Estimated by a model fitted to DFT

ML-predicted r²SCAN+rVV10 gives Fd-3m C(100) with a Pm-3m TiIr3(100) overlayer (remark: this method failed a lab check: work of separation) an interfacial work of separation of 6.08 J m⁻².
ML-predicted r²SCAN+rVV10 gives P6_3/mmc Cr2AlC(0001) with an I4/mcm Ta5Ge3(101) overlayer an interfacial work of separation of 4.95 J m⁻².
ML-predicted r²SCAN+rVV10 predicts that P-3m1 Li2CeP2(0001) with a Fm-3m MgO(100) overlayer has an interfacial work of separation of 0.53 J m⁻².
ML-predicted r²SCAN+rVV10 predicts that Fm-3m Rh2P(100) on Pm-3m KMgF3(100) (remark: this method failed a lab check: work of separation) has an interfacial work of separation of 1.36 J m⁻².
ML-predicted r²SCAN+rVV10 gives P4/mmm BaNb7O9(001) with an Imma BaAg2(011) overlayer an interfacial work of separation of 1.09 J m⁻².
ML-predicted r²SCAN+rVV10 predicts that Cmc2_1 Al4CO4(010) with a C2/m TaSb2(20-1) overlayer (remark: this method failed a lab check: work of separation) has an interfacial work of separation of 0.69 J m⁻².
ML-predicted r²SCAN+rVV10 predicts that Pnma NiGe(101) on Pbam Ru5Si3(100) has an interfacial work of separation of 3.91 J m⁻².
ML-predicted r²SCAN+rVV10 predicts that Pm-3m ZrRu(110) with an Im-3m Cr(111) overlayer has an interfacial work of separation of 3.61 J m⁻².